| Compound | Space group | Method | Remark | Result |
|---|---|---|---|---|
| HIO₄ | I4₁/a, #88 | ML-DFT-r2SCAN | - | formation energy -0.28 eV/atom |
| RbSr(NH₂)₃ | C2/c, #15 | ML-DFT-r2SCAN | - | formation energy -0.53 eV/atom |
| a-Zn₀.₇₈Bi₀.₁₄Al₀.₀₈Ox | - | ML-r2SCAN+rVV10 | a learned potential made the glass | formation energy -1.66 eV/atom |
| CaMgSi | P6̄2m, #189 | ML-r2SCANh | - | formation energy -0.49 eV/atom |
| Sc₂(HPO₃)₃ | P6₃/m, #176 | ML-DFT-r2SCAN | - | electron effective mass 3.4 m_e |
| PbZrO₃(011)/HfS₂(0001) | - | ML-r2SCAN+rVV10 with HSE06 band edges | - | valence offset (film less substrate) 0.06 eV |
| amorphous zirconium hafnium oxide (Zr₀.₆Hf₀.₄O₂) | - | ML-r2SCAN with HSE06's shift | a learned potential made the glass; this method failed a lab check | estimated Tauc gap 5.15 eV |
| BeSr gate electrode on amorphous Al₂O₃, with 7 O/nm² at the interface | - | ML-DFT-r2SCAN | a learned potential made the glass; this method failed a lab check | effective work function 3.19 eV |